Estimated by a model fitted to DFT

Pm-3m TbMg(100) on R-3m RbLaO2(10-14) by surrogate r2SCAN+rVV10 (remark: this method failed a lab check: work of separation) -> separation work 1.51 J m-2
HfSiO4(101)/ScVO4(101) by surrogate r2SCAN+rVV10 -> separation work 2.84 J m-2
WN(10-10)/Bi2In4S9(100) by surrogate r2SCAN+rVV10 (remark: this method failed a lab check: work of separation) -> separation work 0.38 J m-2
WSe2(0001)/Ca3SiO(110) by surrogate r2SCAN+rVV10 -> separation work 0.56 J m-2